Approximate values: calculated results with some random noise added.

The metastable transition level above valence band (+1/0) that approximate PBE0 assigns to Ba on Hf's site next to a vacancy of O in monoclinic HfO2 (P21/c) is 0.96 eV.
Here the metastable transition level above valence band (+3/+2) for a N-for-O substitution in monoclinic HfO2 (#14) is given by approximate PBE0 as 1.80 eV.
For interstitial N next to interstitial O in 4H-SiC (P63mc) (remark: N_i–O_i can rearrange into a lower defect), we find the approximate DFT (r2SCAN) metastable transition level above valence band (0/-1) to be 1.05 eV.
With the approximate DFT (r2SCAN) functional, the metastable transition level above valence band (-3/-4) for the complex formed by a Si-for-Hf substitution and a Hf vacancy in hafnium zirconium oxide (HfZrO4) (#7, chemically ordered alloy) (remark: Si_Hf–v_Hf(-4) may not be converged) works out to about 1.0 eV.
